According to ML-r2SCAN with HSE06's shift, amorphous TeO$_{2}$-GeO$_{2}$ (molar ratio 66:34) (remark: a learned potential made the glass; this method failed a lab check) has a predicted Tauc optical gap of 3.79 eV. At the ML-r2SCAN with HSE06's shift level, amorphous Al$_{2}$O$_{3}$-SiO$_{2}$-Y$_{2}$O$_{3}$ (molar ratio 52.8:40:7.2) (remark: a learned potential made the glass; this method failed a lab check) shows a predicted Tauc optical gap of 6.11 eV.